ML-r²SCAN+rVV10 gives P21/c Co2Al9(001) on Pnma SrCaSn(001) (remark: this method failed a lab check) a work of separation of 1.63 J/m².

ML-DFT (r2SCAN) gives a-Ga0.9Mg0.1OxNy (N/(N+O) = 0.4) (remark: a learned potential made the glass) a predicted gap with tail states of 2.31 eV.